Machine-learning estimates for known or invented materials (not calculations):

Calculations on the trigonal Sc2C(0001)/trigonal Te(10-10) contact with ML-r²SCAN+rVV10 with HSE06 band edges (remark: this method failed a lab check) yield an electron barrier height of 0.29 eV.

Calculations on the cubic NiAl(111)/rhombohedral ZnPdF6(01-12) contact with ML-r²SCAN+rVV10 with HSE06 band edges (remark: this method failed a lab check) yield an electron barrier height of 0.68 eV.

Calculations on the monoclinic TaSb2(001)/hexagonal AlN(10-10) contact with ML-r²SCAN+rVV10 with HSE06 band edges (remark: this method failed a lab check) yield an electron barrier height of 2.43 eV.

Calculations on the orthorhombic TiGe2(010)/tetragonal KN3(001) contact with ML-r²SCAN+rVV10 with HSE06 band edges (remark: this method failed a lab check) yield an electron barrier height of 3.00 eV.

Calculations on I41md TaAs(001) on Fm-3m MnS(100) with ML-r²SCAN+rVV10 with HSE06 band edges (remark: this method failed a lab check) yield an electron barrier height of 1.10 eV.

Calculations on the A15 W(100)/tetragonal SrAu2O4(100) contact with ML-r²SCAN+rVV10 with HSE06 band edges (remark: this method failed a lab check) yield an electron barrier height of 1.15 eV.

With ML-r²SCAN+rVV10 with HSE06 band edges, we obtain for Im-3m Cs(110) on C2/m Ga4GeO8(20-1) (remark: this method failed a lab check) an electron barrier height of -0.11 eV.

With ML-r²SCAN+rVV10 with HSE06 band edges, we obtain for the Fe2P-type Pd2Si(0001)/monoclinic La2Si2O7(100) contact (remark: this method failed a lab check) an electron barrier height of 3.54 eV.

Calculations on the cubic ScSb(100)/cubic AlAs(110) contact with ML-r²SCAN+rVV10 with HSE06 band edges (remark: this method failed a lab check) yield an electron barrier height of 0.79 eV.

Calculations on Pm-3m TbZn(100) on F-43m ZnSe(110) with ML-r²SCAN+rVV10 with HSE06 band edges (remark: this method failed a lab check; 4f levels left out) yield an electron barrier height of 0.48 eV.

Calculations on the rutile-type RuO2(100)/tetragonal BaTiO3(100) contact with ML-r²SCAN+rVV10 with HSE06 band edges (remark: this method failed a lab check) yield an electron barrier height of 1.29 eV.

With ML-r²SCAN+rVV10 with HSE06 band edges, we obtain for P3112 V6C5(0001) on Fm-3m CsH(110), fit 2 (remark: this method failed a lab check) an electron barrier height of 0.76 eV.

With ML-r²SCAN+rVV10 with HSE06 band edges, we obtain for the hexagonal C(0001)/cubic LaAlO3(110) contact (remark: this method failed a lab check) an electron barrier height of 1.93 eV.

With ML-r²SCAN+rVV10 with HSE06 band edges, we obtain for the monoclinic TaSe3(001)/orthorhombic TlF(100) contact (remark: this method failed a lab check) an electron barrier height of 2.56 eV.

Calculations on the cubic LaSb(100)/cubic AlP(110) contact with ML-r²SCAN+rVV10 with HSE06 band edges (remark: this method failed a lab check) yield an electron barrier height of 0.66 eV.

With ML-r²SCAN+rVV10 with HSE06 band edges, we obtain for P-6m2 NbN(10-10) on Pnma SrGd2O4(100) (remark: this method failed a lab check; 4f levels left out) an electron barrier height of 3.13 eV.

Calculations on the orthorhombic YGe(001)/orthorhombic SrSi6N8(010) contact with ML-r²SCAN+rVV10 with HSE06 band edges (remark: this method failed a lab check) yield an electron barrier height of 2.19 eV.

Calculations on the face-centered cubic Pt(110)/rhombohedral KBrO3(11-20) contact with ML-r²SCAN+rVV10 with HSE06 band edges (remark: this method failed a lab check) yield an electron barrier height of 1.86 eV.

With ML-r²SCAN+rVV10 with HSE06 band edges, we obtain for the cubic BaMoO3(100)/hexagonal YCuO2(11-20) contact, coincidence cell 2 (remark: this method failed a lab check) an electron barrier height of 1.73 eV.

Calculations on the cubic ZrN(100)/cubic GaSb(110) contact with ML-r²SCAN+rVV10 with HSE06 band edges (remark: this method failed a lab check) yield an electron barrier height of 0.82 eV.

Calculations on the hexagonal AuSn(10-10)/orthorhombic Sr3Sn2O7(100) contact with ML-r²SCAN+rVV10 with HSE06 band edges (remark: this method failed a lab check) yield an electron barrier height of 0.71 eV.

With ML-r²SCAN+rVV10 with HSE06 band edges, we obtain for the orthorhombic Cu3Sn(100)/wurtzite-kesterite Ag2ZnSiS4(010) contact (remark: this method failed a lab check) an electron barrier height of 1.39 eV.

With ML-r²SCAN+rVV10 with HSE06 band edges, we obtain for the cubic La(100)/orthorhombic Sr2Si(001) contact (remark: this method failed a lab check) an electron barrier height of 0.23 eV.

With ML-r²SCAN+rVV10 with HSE06 band edges, we obtain for P63/mmc WB2(0001) on Fm-3m MgS(100), fit 2 (remark: this method failed a lab check) an electron barrier height of 0.41 eV.